Ru migration by the interstitial mechanism in Y3Ru2Zn (P4/mmm) (path: the easiest) was studied in ML-r2SCAN on a learned potential's paths, where its migration barrier equals 0.65 eV.
NiCd2Mg2Ca2O7 (No. 166) was studied in ML-DFT-HSE06, where its estimated band gap equals 3.32 eV.
LaTiTaO6 (Pna21) was studied in ML-DFT-HSE06, where its estimated band gap equals 4.58 eV.
titanium in rhodium at 650 K was studied in ML-DFT-r2SCAN, where its free energy of segregation to grain boundaries equals -0.16 eV.